Surrogate-model predictions

Within ML-predicted r2SCAN+rVV10, a Ti2AlC (0001) [P63/mmc]/HgF2 (111) [Fm-3m] stack (remark: this method failed a lab check: work of separation) is found to have a work of separation of 5.4 J/m².

Sc(0001) on HfGeO4(001) (scheelite structure) was studied in ML-predicted r2SCAN+rVV10 (remark: this method failed a lab check: a work of adhesion's change between two substrates), where its work of separation equals 4 J/m².

Within ML-predicted r2SCAN+rVV10, P42/mnm MgH2(101) on C2/m MgMoO4(110) is found to have a work of separation of 0.7 J/m².

Within ML-predicted r2SCAN+rVV10, I4/mcm CuAl2(101) on R-3m HgIn(10-14) is found to have a work of separation of 1.6 J/m².